Estimates, from a fitted model

For each compound: ML-estimated energy of formation [eV/atom]; ML-estimated thermal conductivity [W/(m K)]; ML-estimated polycrystalline bulk modulus [GPa]; ML-estimated θ_D [K]; ML-estimated highest optical phonon frequency [meV]
Cl1 Fe1 H1 is -0.63, 3.80, 23.2, 264, 190
Fe2 In1 Ti1 is -0.19, 12.8, 143, 376, 34
F2 I1 Rb1 is -1.95, 0.96, 17.5, 155, 48
Ag1 Ge1 N1 S1 is -0.10, 1.53, 60, 258, 110
Au1 Gd3 Rh2 Si2 Y3 is -0.82, 3.89, 84, 234, 36
O7 Rh4 S3 Si2 is -1.44, 7.7, 145, 429, 100
Cl21 Fe4 Hf3 is -1.64, 1.17, 14.7, 183, 45
Au1 Sc2 is -0.69, 10.0, 94, 260, 30
CsAsO3 is -1.79, 1.71, 21.6, 203, 120
monoclinic Ce1 Mo2 O6 (C2/c) is -2.63, 3.76, 126, 419, 98
RbLiH2 is -0.33, 2.87, 14.9, 305, 110
Li2Cu3Ge5O14 is -1.75, 4.53, 92, 467, 110
I1 Nd1 O1 is -2.98, 2.86, 39.0, 203, 56
La3 O8 is -2.63, 2.30, 116, 376, 110
Ba3Yb2Fe6Ge2Ir is -0.33, 1.29, 55, 215, 36
Pd9 S8 is -0.38, 8.1, 124, 295, 49